ML estimates for real and hypothetical materials (not first-principles results).

ML-r²SCAN run on K4BaSi3O9 (Ama2) finished: highest zone-centre LO frequency = 1063 cm^-1
ML-r²SCAN run on TlCl3 (thallium(III) chloride) (Cmcm) finished: highest zone-centre LO frequency = 282 cm^-1
ML-r²SCAN run on LaFe3(BO3)4 (lanthanum iron borate) (R32) finished: highest zone-centre LO frequency = 1387 cm^-1
ML-r²SCAN run on PdSe2O7 (P2_1/c) finished: highest zone-centre LO frequency = 930 cm^-1
ML-r²SCAN run on Sr3CaRu2O9 (P21/c) finished: highest zone-centre LO frequency = 766 cm^-1
ML-r²SCAN+rVV10 run on Ba2LaInS5 (Cmc2_1) finished: highest zone-centre LO frequency = 352 cm^-1
ML-r²SCAN run on V2Cu6Te6SeS (R3m) finished: highest zone-centre LO frequency = 393 cm^-1
ML-r²SCAN+U run on Cr3Te4 (I4_1/amd) finished: highest zone-centre LO frequency = 237 cm^-1
ML-r²SCAN run on NaLaP4N8 (Pnma) finished: highest zone-centre LO frequency = 1306 cm^-1
ML-r²SCAN run on WN2 (tungsten dinitride) (Ima2) finished: highest zone-centre LO frequency = 1124 cm^-1
ML-r²SCAN run on CaSO4 (calcium sulfate) (R-3m) finished: highest zone-centre LO frequency = 1242 cm^-1
ML-r²SCAN+U run on Zn2Mn(VO4)2 (P2_1/c) finished: highest zone-centre LO frequency = 940 cm^-1
ML-r²SCAN run on TbVO4 (terbium vanadate) (I4_1/amd) finished: highest zone-centre LO frequency = 966 cm^-1
ML-r²SCAN+U run on MnCo2(AsO4)2 (P-1) finished: highest zone-centre LO frequency = 887 cm^-1
ML-r²SCAN+U run on CsMn(SeO4)2 (R-3) finished: highest zone-centre LO frequency = 947 cm^-1
ML-r²SCAN run on Sr3Ta2O8 (R-3m) finished: highest zone-centre LO frequency = 886 cm^-1